compound	symmetry	case	functional	remark	result
(1110) YRuRhGa₂ surface	I4̄m2, #119	-	ML-DFT (r2SCAN)	-	work function 4.06 eV
rhodium(110) contact to 1L-WSe₂	-	-	ML-r2SCAN+rVV10	-	work of separation without relaxation 1.39 J/m^2
(112̄) ZnInGe₃Pt₁₈Au₃ surface	P1̄, #2	-	ML-RPBE	-	RPBE-calculated oxygen adsorption energy ΔE_O* 1.22 eV
Zr₂MoS₆	C2/m, #12	-	ML-DFT (r2SCAN)	-	estimated bandgap 0.00 eV
Sc₃RhO₆	R3̄, #148	Ca replacing Sc (Ca_Sc)	an ML model of the study of a defect (r2SCAN, against HSE06's band edges, with one trapped carrier's self-interaction removed)	further charges may be stable	mid-gap defect formation energy in the most favourable chemical-potential limit 0.02 eV
amorphous hafnium oxide with a V₃Lu metal gate	-	-	ML-DFT (r2SCAN)	a learned potential made the glass	ideal work of separation with unrelaxed surfaces 3.74 J/m^2
GeSn (Sn fraction 0.0625)–SiGe (Ge fraction 0.125) heterointerface, strained to Ge (001)	-	-	ML-HSE06 + SOC	this method failed a lab check	valence band step from Si₀.₈₇₅Ge₀.₁₂₅ to Ge₀.₉₃₇₅Sn₀.₀₆₂₅ 0.59 eV
amorphous hafnium silicate with an AlTi metal gate, with 4.5 O/nm² at the interface	-	-	ML-DFT (r2SCAN)	a learned potential made the glass	ideal work of separation with unrelaxed surfaces 1.81 J/m^2
In₀.₅Ga₀.₅As₀.₅P₀.₅–GaAsP (P fraction 0.6875) heterointerface, strained to GaAs₀.₈₇₅P₀.₁₂₅ (001)	-	-	ML-HSE06 + SOC	this method failed a lab check	valence band step from GaAs₀.₃₁₂₅P₀.₆₈₇₅ to In₀.₅Ga₀.₅As₀.₅P₀.₅ 0.13 eV
magnesium bromide (0001) [P3̄m1]/CdZnTe₂(100) [P4̄m2] [zincblende (110)] junction, fit 2	-	-	ML-r2SCAN+rVV10 with HSE06 band edges	-	valence band step from CdZnTe₂ to MgBr₂ -2.63 eV
(311̄) Ni₂As₂O₇ surface	C2/m, #12	-	ML-DFT (r2SCAN)	-	E_vac − E_VBM 7.41 eV
CaMg₃HfN₄	I4₁/a, #88	vacant N site (Va_N)	ML-hybrid DFT (HSE06)	further charges may be stable	(−1/0) thermodynamic transition level above the valence band edge 3.27 eV
Bi₂SeS₂	P2₁/m, #11	-	ML-r2SCAN+D4	-	shear modulus G 13.0 GPa
(001) La₄Cr₃O₁₀ surface	I4/mmm, #139	-	ML-DFT (PBEsol)	-	surface formation energy 1.08 J/m^2
YVO₄	I4₁/amd, #141	-	ML-DFT (r2SCAN)	-	valence-band hole effective mass 4.0 m_0
amorphous Se₅₆Si₆Te₃₈	-	-	ML-r2SCAN+rVV10	a learned potential made the glass	ΔEf 0.01 eV atom⁻¹